Surrogate-model predictions

Crystal	Method	Remark	Work of separation W$_{sep}$ [J m⁻²]
LiYF$_4$(112) (scheelite structure)–V(110) interface	ML-predicted r²SCAN+rVV10	this method failed a lab check: a work of adhesion's change between two substrates	0.82
P-4m2 AlInAs2(001) [zincblende (100)] on C2/m AlNbO4(001)	ML-predicted r²SCAN+rVV10	-	0.52
SiSe$_2$(100) [Ibam] deposited on LuPO$_4$(110) [I4$_1$/amd]	ML-predicted r²SCAN+rVV10	-	0.21
ZrNi$_3$(10$\bar{1}$0) [P6$_3$/mmc] deposited on GaP(100) [F$\bar{4}$3m]	ML-predicted r²SCAN+rVV10	this method failed a lab check: work of separation	2.97
Cd(0001) on Al2O3(0001) (corundum structure)	ML-predicted r²SCAN+rVV10	this method failed a lab check: a work of adhesion's change between two substrates	0.63
NiGe(101) [Pnma] deposited on CuSe$_2$(010) [Pnnm]	ML-predicted r²SCAN+rVV10	-	1.5
LuPd(110) [Pm$\bar{3}$m] deposited on La(111) [Fm$\bar{3}$m]	ML-predicted r²SCAN+rVV10	-	2
Hf(0001) [P6$_3$/mmc] deposited on RuAl(111) [Pm$\bar{3}$m]	ML-predicted r²SCAN+rVV10	-	5.61
La(0001) [P6$_3$/mmc] deposited on RbSmSe$_2$(0001) [R$\bar{3}$m]	ML-predicted r²SCAN+rVV10	this method failed a lab check: work of separation	0.34
FeP$_2$(101) [Pnnm] deposited on BaMoO$_4$(001) [I4$_1$/a]	ML-predicted r²SCAN+rVV10	-	0.74
PdHg(110) [P4/mmm] deposited on ZnTe(111)B [F$\bar{4}$3m]	ML-predicted r²SCAN+rVV10	this method failed a lab check: work of separation	0.92
I4/mmm Y2BiO2(001) on R-3m KPrS2(10-14)	ML-predicted r²SCAN+rVV10	this method failed a lab check: work of separation	0.9